Estimates, from a fitted model

# ML-estimated shear modulus [GPa]; ML-estimated ΔH_f [eV/atom]
In0.96Hg0.04 = 7.7 -0.03
SrLiF3 = 47.1 -3.83
Co1 Ge2 (space group #70) = 74 -0.14
Ru<sub>0.7</sub>Ir<sub>0.3</sub> = 196 -0.01
Gd3AlO6 = 67 -3.74
Fe9 Hg2 Mg2 Sn3 = 46.8 -0.05
Ga1 Ge1 La1 O7 Sr2 = 55 -2.94
V<sub>0.6</sub>RhW<sub>0.4</sub> = 123 -0.26
Ca2AsBr = 24.7 -1.81
Ga2 La3 = 21.9 -0.56
O8 Pd3 Sr2 = 43.2 -1.40
Ba1 Li1 = 5.4 -0.04
Ce1 Ge4 Rh9 = 74 -0.62
V<sub>2</sub>Ga<sub>4.04</sub>Al<sub>16.16</sub> = 45.2 -0.14
Fe1 Mo1 Ti1 = 82 -0.20
F6 Ni2 Pb1 = 32.8 -2.28